Rb5TlF6 (space group C2/m, #12) by ML-DFT (r2SCAN) -> electron effective mass along c 1.0 m_0
AgBi (space group Pmn21) by ML-DFT (r2SCAN) -> elastic constant C66 13 GPa
Cu4In2Si (space group P3m1, #156) by ML-DFT (r2SCAN) -> optical dielectric constant (imaginary part, 633 nm) 26
Ag4ZnP12 (space group P21/c, #14), for T = 300 K by ML-DFT (r2SCAN) -> 100 × τ_4ph⁻¹/τ_total⁻¹ for heat-carrying modes 19
LaNi2Ca2 (space group Cmcm, #63) by ML-DFT (r2SCAN) -> vm 2.1 km s⁻¹
Li2SeBr6 (space group R-3, #148) by ML-r2SCAN+rVV10 shifted to the HSE06 gap -> 589 nm refractive index 2.7
film of I41/amd Sn(101) on F-43m AlSb(110) by ML-r2SCAN+rVV10 -> smallest cross-interface atomic separation 2.7 Å
Sc6SnBi2Se3 (space group C2/m, #12) by ML-DFT (r2SCAN) -> interband imaginary permittivity ε″ at 0.75 eV 11